{"formula": "C7H12ClFO3S", "sg": "P-1", "xc": "ML-r²SCAN+rVV10", "electron effective mass [m_e]": 6.2}
{"formula": "BCrMgO4", "sg": "Pnma", "xc": "ML-r²SCAN+U", "electron effective mass [m_e]": 5.4}
{"formula": "O13SrTe4", "sg": "C2/c", "xc": "ML-DFT-r2SCAN", "electron effective mass [m_e]": 0.47}
{"formula": "Al4Ba4GeLa4O24Ti3", "sg": "C2", "xc": "ML-r²SCAN+U", "electron effective mass [m_e]": 1.91}